{"formula": "amorphous La17Te83", "xc": "ML-r²SCAN", "remark": "a learned potential made the glass", "static dielectric constant": 33}
{"formula": "barium tantalum oxide BaTa₂O₆", "sg": "Pbam", "case": "Ba interstitial, growth conditions most conducive to defect formation", "xc": "ML-r2SCAN with HSE06 band edges", "remark": "further charges may be stable", "defect formation energy with EF halfway between the VBM and CBM [eV]": 1.6}
{"formula": "As4 Cs4 Na3 Sb1 Si3", "sg": "R3̄m", "xc": "ML-HSE06", "estimated VBM–CBM gap [eV]": 1.6}
{"formula": "Ga3 Ge9 Na4 Sb6 U2", "sg": "P1", "case": "Sb vacancy", "xc": "ML-r2SCAN with HSE06 band edges", "remark": "further charges may be stable", "acceptor ionization energy (0/−) [eV]": 0.3}
{"formula": "Sr-Mg-In-Au compound Sr₃Mg₇In₃Au", "sg": "C2", "xc": "ML-r²SCAN", "Drude plasma frequency [eV]": 3.3}
{"formula": "BaBiO₃(111) (C2/m) on InAs(110) (F4̄3m)", "xc": "ML-r2SCAN+rVV10 with HSE06 band edges", "valence-band offset (BaBiO₃ minus InAs) [eV]": -0.3}
{"formula": "rhodium selenide Rh₃Se₈", "sg": "R3̄", "case": "(101̄1) slab", "xc": "ML-r²SCAN", "CO adsorption energy using the regularized-restored SCAN (r²SCAN) functional [eV]": -1.6}
{"formula": "Cl1 Lu1 O3 Se1", "sg": "Pnma", "case": "evaluated at temperature T = 300 K", "xc": "ML-r²SCAN", "kL (no isotope scattering) [W/(m K)]": 2.4}
{"formula": "In0.1875Ga0.8125As/In0.375Ga0.625As on AlP0.625Sb0.375(110)", "xc": "ML-HSE06+SOC", "remark": "this method failed a lab check", "valence-band offset (In₀.₁₈₇₅Ga₀.₈₁₂₅As minus In₀.₃₇₅Ga₀.₆₂₅As) [eV]": -0.1}
{"formula": "amorphous S₅₈Ge₃₀Se₁₂", "xc": "ML-r2SCAN+rVV10", "remark": "a learned potential made the glass", "mass density ρm [g/cm^3]": 2.9}
{"formula": "Mg-Pd-Cu compound Mg₄Pd₂Cu", "sg": "R3̄m", "xc": "ML-r²SCAN", "estimated VBM–CBM gap [eV]": 0.0}
{"formula": "strontium copper sulfide Sr₂CuS₃", "sg": "Pnma", "case": "(012) slab", "xc": "ML-r²SCAN", "surface energy γ [J m-2]": 0.5}
{"formula": "Bi2Cd3O6", "sg": "P-1", "case": "(1-11) surface", "xc": "an ML model of the study of adsorption in HSE06 (starting from r2SCAN's structures)", "energy of adsorption of OH from the Heyd–Scuseria–Ernzerhof (HSE06) functional [eV]": 1.7}
{"formula": "lanthanum beryllium vanadium sulfide La₃BeVS₇", "sg": "P6₃", "case": "S on the Be site", "xc": "ML-r2SCAN with HSE06 band edges", "remark": "further charges may be stable", "donor level (+/0) above Ev [eV]": 0.5}
{"formula": "RuB₂/BAs(001) stack", "xc": "ML-r2SCAN with HSE06 band edges", "remark": "this method failed a lab check", "electron barrier height [eV]": 1.3}
{"formula": "yttrium copper silicide YCuSi₂", "sg": "Cmcm", "case": "(111) slab", "xc": "ML-r²SCAN", "WF [eV]": 4.1}